All values below are estimates from a machine-learned model of what the named method would give, not calculations or measurements. Some random noise has been added.

[ML-predicted r2SCAN] The segregation energy per atom (most stable interface position minus a position inside the semiconductor) for an interstitial Pd atom located at the Si(110)/WB boundary (remark: an idealized interface) is -1.9 eV.
Density functional theory with ML-predicted r2SCAN puts the segregation energy (energy change on moving the dopant from inside the semiconductor to its most stable interface site) for the Fe interstitial where ScCo (relaxed from COD 1523971) meets Si(110) (remark: an idealized interface) at -2.28 eV.
ML-predicted r2SCAN | a substitutional Te atom at the buried interface of amorphous Hf0.7Al0.3O1.59N0.18-covered SiGe(001) (remark: an idealized interface; a learned potential made the glass) | bulk-to-interface segregation energy | -0.9 eV
For reference, the ML-predicted r2SCAN interfacial segregation energy (energy at the preferred interface site, taking the semiconductor interior as zero) for the Sb_Si substitutional defect sitting between the Zr5Ge3 film and the Si(110) surface (remark: an idealized interface) is -0.95 eV.
ML-predicted r2SCAN puts the best-site segregation energy (interface minus semiconductor interior) for Cr at an interstitial site sitting between the Ta film and the Ge(001) surface (remark: an idealized interface) at about -3.2 eV.
Density functional theory with ML-predicted r2SCAN puts the interfacial segregation energy (energy at the preferred interface site, taking the semiconductor interior as zero) for an interstitial Fe atom placed at the Cr-on-Si(111) interface (remark: an idealized interface) at -3.2 eV.
The solute segregation energy (energy with the dopant at its preferred interface site less that with it in the semiconductor) that ML-predicted r2SCAN assigns to an interstitial Nb atom at an interface site in the NiGe (MnP type)/Ge(001) stack (remark: an idealized interface) is about -2.5 eV.
Based on ML-predicted r2SCAN, the dopant segregation energy for the O_i defect at the Si(001) face beneath a layer of BeAu (remark: an idealized interface) is estimated at -1.0 eV.
Note that the ML-predicted r2SCAN segregation energy per dopant atom for the Zn_i defect at the interface between Ni3Si and Ge(110) (remark: an idealized interface) is -2.3 eV.
For a system consisting of Ge at a site normally held by Si placed at the MoAl5-on-Si(111) interface (remark: an idealized interface), the ML-predicted r2SCAN interfacial segregation energy (energy at the preferred interface site, taking the semiconductor interior as zero) is about 0.04 eV.
In the ML-predicted r2SCAN description of interstitial Sc at the buried interface of amorphous Zn0.7Zr0.3O1.3-covered Si(001) (remark: an idealized interface; a learned potential made the glass), the segregation energy (best interface site versus semiconductor bulk, negative values favour pile-up) is -4.2 eV.
Checked the ML-predicted r2SCAN solute segregation energy (energy with the dopant at its preferred interface site less that with it in the semiconductor) for an interstitial Cu atom at an interface site in the Ca/Si(001) stack (remark: an idealized interface) and got about -1.7 eV.
At the ML-predicted r2SCAN level, the best-site segregation energy for the Cu_i defect at the Pd (fcc)/Si(110) interface (remark: an idealized interface) is -1.4 eV.
For the interfacial dopant segregation energy of the Os (hcp)/Ge(111) interface with an extra Zr atom between lattice sites (remark: an idealized interface), ML-predicted r2SCAN yields -3.2 eV.
ML-predicted r2SCAN puts the segregation energy (energy change on moving the dopant from inside the semiconductor to its most stable interface site) for an interface between Hf3Si2 (U3Si2 type) and Si(111) containing one H atom in an interstitial position (remark: an idealized interface) at about -1.93 eV.
For a single H interstitial at the interface between Fe and Ge(110) (remark: an idealized interface), the segregation energy (negative when the best interface site is more stable than a site inside the semiconductor) at the ML-predicted r2SCAN level of theory is -1.7 eV.
Result for substitutional N at the Ge(001) face beneath a layer of LaGe (remark: an idealized interface), ML-predicted r2SCAN level, segregation energy (dopant energy at the best interface site minus that inside the semiconductor): -2.7 eV.
